Machine-learning estimates, not calculations

crystal  symmetry  system  method  remark  charge-state transition level (2+/+) referenced to the VBM [eV]
monoclinic HfO₂  P2₁/c, #14  N–N defect pair (N_O–Nᵢ)  estimated DFT-HSE06  shallow levels aren't counted  2.11